## Sb4Se3S3 [P21/m]
ML-r2SCAN+rVV10 results
E-modulus: 35.8 GPa